Surrogate-model predictions

hexagonal SrAg5(0001) on an orthorhombic BaTiO3(010) substrate
functional: surrogate r2SCAN+rVV10
remark: this method failed a lab check: work of separation
work of separation: 1.1 J/m²

P63/mmc Hf3Al3C5(0001) on P63/mmc InGaO3(0001)
functional: surrogate r2SCAN+rVV10
remark: this method failed a lab check: work of separation
work of separation: 2.78 J/m²

pyrite-type CuS2(100) on a tetragonal CuInS2(110) substrate
functional: surrogate r2SCAN+rVV10
remark: this method failed a lab check: work of separation
work of separation: 0.49 J/m²

Im-3m V(100) on P4/mmm TiAlN2(110) [rock salt (100)]
functional: surrogate r2SCAN+rVV10
work of separation: 4.58 J/m²